## V₂PdIr (space group Cmmm, #65)
ML-r2SCAN results
700–1350 nm absorption cross section per volume of a sphere in water in the small-particle limit: 3.34 μm²/μm³

## TiBa₄Ge₃ (space group Pmmm, #47)
ML-r2SCAN results
700–1350 nm absorption cross section per volume of a sphere in water in the small-particle limit: 4.40 μm²/μm³

## CaIn₈Sn₂Pb (space group Cmcm, #63)
ML-r2SCAN results
700–1350 nm absorption cross section per volume of a sphere in water in the small-particle limit: 1.66 μm²/μm³

## LiY₁₀TiZn₁₂Fe₄ (space group P2₁2₁2₁, #19)
ML-r2SCAN results
700–1350 nm absorption cross section per volume of a sphere in water in the small-particle limit: 5.34 μm²/μm³

## Y₃Ni₈In (space group R3m, #160)
ML-r2SCAN results
700–1350 nm absorption cross section per volume of a sphere in water in the small-particle limit: 4.50 μm²/μm³

## ScSbSe (space group Pmn21)
ML-r2SCAN results
700–1350 nm absorption cross section per volume of a sphere in water in the small-particle limit: 4.00 μm²/μm³

## Ti₄O₃N (space group Pm3̄m, #221)
ML-r2SCAN results
700–1350 nm absorption cross section per volume of a sphere in water in the small-particle limit: 1.67 μm²/μm³

## La₂Pt₆GaSb (space group R3̄m, #166)
ML-r2SCAN results
700–1350 nm absorption cross section per volume of a sphere in water in the small-particle limit: 5.25 μm²/μm³

## V₂SiPd₃Ga₂ (space group Pn3̄m, #224)
ML-r2SCAN results
700–1350 nm absorption cross section per volume of a sphere in water in the small-particle limit: 6.19 μm²/μm³

## MnCo4Al4 (space group I4/mmm)
ML-r2SCAN results
700–1350 nm absorption cross section per volume of a sphere in water in the small-particle limit: 5.93 μm²/μm³

## CaPdZn4 (space group Cmcm)
ML-r2SCAN results
700–1350 nm absorption cross section per volume of a sphere in water in the small-particle limit: 2.38 μm²/μm³

## BaPtSb₂ (space group Cmcm, #63)
ML-r²SCAN+rVV10 results
700–1350 nm absorption cross section per volume of a sphere in water in the small-particle limit: 7.60 μm²/μm³

## Zr₅Mn₆Ni₄ (space group Pm3̄n, #223)
ML-r2SCAN results
700–1350 nm absorption cross section per volume of a sphere in water in the small-particle limit: 4.20 μm²/μm³

## Hf₄GeWN₂ (space group P6̄m2, #187)
ML-r2SCAN results
700–1350 nm absorption cross section per volume of a sphere in water in the small-particle limit: 4.59 μm²/μm³

## WMoAlB2 (space group Pmmm)
ML-r2SCAN results
700–1350 nm absorption cross section per volume of a sphere in water in the small-particle limit: 6.15 μm²/μm³

## Y₇TaPd₄₀Sn₈ (space group I4/mmm, #139)
ML-r2SCAN results
700–1350 nm absorption cross section per volume of a sphere in water in the small-particle limit: 4.51 μm²/μm³

## CoNiTe₅₁Rh₂₇ (space group R3̄m, #166)
ML-r²SCAN+rVV10 results
700–1350 nm absorption cross section per volume of a sphere in water in the small-particle limit: 5.08 μm²/μm³

## Ba₂Hg₄B₆Ir₅Os₃ (space group P4̄m2, #115)
ML-r2SCAN results
700–1350 nm absorption cross section per volume of a sphere in water in the small-particle limit: 5.58 μm²/μm³

## YZr2Sc5Ga2Ag5 (space group P4/mmm)
ML-r2SCAN results
700–1350 nm absorption cross section per volume of a sphere in water in the small-particle limit: 6.09 μm²/μm³

## FeIrPd₂S₈ (space group Cccm, #66)
ML-r2SCAN results
700–1350 nm absorption cross section per volume of a sphere in water in the small-particle limit: 5.75 μm²/μm³

## Nb₁₂GeSb₃S₂₄ (space group C2/m, #12)
ML-r2SCAN results
700–1350 nm absorption cross section per volume of a sphere in water in the small-particle limit: 3.82 μm²/μm³

## Sc6Rh7Ga16 (space group Fm-3m)
ML-r2SCAN results
700–1350 nm absorption cross section per volume of a sphere in water in the small-particle limit: 5.90 μm²/μm³

## In₂Cu₂Ag₂Au₃ (space group P2₁/c, #14)
ML-r2SCAN results
700–1350 nm absorption cross section per volume of a sphere in water in the small-particle limit: 2.23 μm²/μm³

## Ti2Pd3In (space group Cmmm)
ML-r2SCAN results
700–1350 nm absorption cross section per volume of a sphere in water in the small-particle limit: 5.60 μm²/μm³